Estimated by a model fitted to DFT

ML-r²SCAN+rVV10 gives P63/mmc Co(0001) on Fd-3m LiGa(110) a work of separation of 2.9 J/m².